Surrogate-model predictions

Within estimated r2SCAN+rVV10, Ni(100) [Fm-3m] on top of ZrN(100) [Fm-3m] is found to have a work of separation per unit area of 2.99 J/m². SrO(100) [Fm-3m] on top of TiS₃(001) [P2₁/m] was studied in estimated r2SCAN+rVV10, where its work of separation per unit area equals 0.47 J/m².